Properties predicted by machine learning for real and hypothetical materials (not simulated directly).

1. Si0.59375Ge0.40625/Ge0.90625Sn0.09375 heterostructure on Si0.25Ge0.75(001): ML-HSE06+SOC (remark: this method failed a lab check) conduction band discontinuity ΔEc (positive if higher in Ge0.90625Sn0.09375) 0.32 eV